Properties predicted by machine learning for known or invented materials

Formula & Symmetry & System & Theory & Remark & Result \\
\hline
double perovskite WMgCa₂O₆ & - & C atom occupying an O lattice site (C_O) & ML-r2SCAN with HSE06 band edges & further charges may be stable & transition level above valence band (0/-1) 3.22 eV \\
GaYSr₂Te₅ & P2₁/m & - & an ML model of an optimally tuned hybrid with spin-orbit coupling & - & predicted band gap 1.36 eV \\
InNi₂Lu₂(0 1 0) slab & Cmmm & - & ML-RPBE & - & adsorption energy of CO by RPBE -1.58 eV \\
SiNi₁₆BP₄ & P2₁/c & - & ML-r2SCAN+rVV10 & - & shear modulus 73 GPa \\
amorphous Al₀.₆Be₀.₄O₁.₃ on top of 4H-SiC & - & - & ML-r2SCAN with hybrid band edges & a learned potential made the glass; this method failed a lab check & electron barrier 1.31 eV \\
ScCdCsF₆ & Imma & - & ML-r2SCAN & without LO-TO splitting & highest zone-center phonon 573 cm-1 \\
BeZn₃S₄ & I-42m & migration of the S interstitial, path: the easiest & ML-r2SCAN on a learned potential's paths & - & migration barrier 0.36 eV \\
amorphous As₂₂S₇₈ & - & - & ML-r2SCAN+rVV10 & a learned potential made the glass & density 2.56 g/cm³ \\
VCd₃Cu₃Si₁₂HgAs₂₀ & Cm & - & ML-r2SCAN+rVV10 & - & shear modulus 35.5 GPa \\
triclinic Gd₂Si₂O₇ & - & - & ML-r2SCAN & - & electron effective mass 33 m_e \\
Hf₂GaSbSeS & P-4m2 & - & ML-r2SCAN & - & predicted band gap 0.00 eV \\
Pt₂Pd₄Ir₃Cu₁₁Hf₁₂ & P6/m & - & ML-r2SCAN & - & plasma frequency 2.56 eV \\
Au₄Pt₅(10-11) slab & P-3m1 & - & ML-r2SCAN+rVV10 & - & work function 5.45 eV \\
largely disordered PtTl in contact with amorphous ZrO₂ & - & - & ML-r2SCAN & a learned potential made the glass; this method failed a lab check & effective work function 4.31 eV \\
ordered ZnSe₀.₂₅S₀.₇₅(1 0 0) slab & P-43m & from the bulk band edges & ML-r2SCAN & - & ionization potential 5.75 eV \\
Fe₂SbO₂ & I4/mmm & - & ML-r2SCAN & - & formation energy -0.89 eV/atom \\
CrV₄Al₃Ca₆Fr₂O₂₀ & P2/m & - & ML-r2SCAN+U & - & hole mass 6.4 m_e \\
BiGaO3/PbSn0.5Ti0.5O3 on GdScO3(001) & - & - & an ML model of a dielectric-dependent hybrid + SOC & this method failed a lab check & electron barrier from the first layer into the second 0.04 eV \\
SnCa₃Se₄ & Cmmm & - & ML-HSE06 & - & predicted band gap 2.39 eV \\
amorphous 71.9HfO₂·13.5SiO₂·10.4BaO·4.2Ta₂O₅ & - & - & ML-r2SCAN+rVV10 & a learned potential made the glass & Young's modulus 112 GPa \\
Mg2Cu on AlGaN2(10-10) & - & - & ML-r2SCAN with HSE06 band edges & this method failed a lab check & electron barrier 2.16 eV \\
amorphous Al97Te3 oxide & - & - & ML-r2SCAN+rVV10 & a learned potential made the glass & formation energy -3.16 eV/atom \\
Fr2Cd2PoO6 & C2/m & - & ML-r2SCAN & - & formation energy -1.20 eV/atom \\
TlCsSe₂ & I4/mcm & vacant Cs site (Va_Cs) & ML-HSE06 & further charges may be stable & transition level above valence band (0/-1) 0.36 eV \\